Estimates, from a fitted model

Columns: ML-estimated band gap [eV]; ML-estimated Debye temperature [K]
MgCsBr3 6.54 137
CaSe0.5S0.5 4.13 366
Ca2ZnS3 3.54 353
Zn0.8Mn0.2CO3 4.68 481
CeGa3S6 2.27 289
Rh4GaAgN8 1.01 415
RbScSi2O6 6.43 556
CaNi3Zr4O12 3.38 586